ML-r2SCAN gives H4Mg2Ru (space group #63) a mass-specific isochoric heat capacity at 298 K of 0.635 J/g·K.

ML-r2SCAN predicts that Al10Ta (space group #227) has a mass-specific isochoric heat capacity at 298 K of 0.548 J/g·K.

ML-r2SCAN gives CaPd6Sc (space group #123) a mass-specific isochoric heat capacity at 298 K of 0.263 J/g·K.

ML-r2SCAN gives C10H5ClO3 (space group P-1) a mass-specific isochoric heat capacity at 298 K of 0.919 J/g·K.

ML-r2SCAN gives BiCa3Cl3O3 (space group #62) a mass-specific isochoric heat capacity at 298 K of 0.456 J/g·K.

ML-r2SCAN predicts that Al2MnSeTe3 (space group #1) has a mass-specific isochoric heat capacity at 298 K of 0.286 J/g·K.

ML-r²SCAN+U gives MoO3Y (space group #62) a mass-specific isochoric heat capacity at 298 K of 0.420 J/g·K.

ML-r2SCAN gives SrSeO4 (space group P21/c) a mass-specific isochoric heat capacity at 298 K of 0.487 J/g·K.

ML-r2SCAN predicts that SrAl2(Sb2O7)2 (space group P-1) has a mass-specific isochoric heat capacity at 298 K of 0.440 J/g·K.

ML-r²SCAN+rVV10 gives BiSnBS4 (space group P21) a mass-specific isochoric heat capacity at 298 K of 0.322 J/g·K.

ML-r²SCAN+U predicts that CoF6Fr2Li (space group #12) has a mass-specific isochoric heat capacity at 298 K of 0.368 J/g·K.

ML-r2SCAN predicts that BaGeIrO6 (space group P312) has a mass-specific isochoric heat capacity at 298 K of 0.336 J/g·K.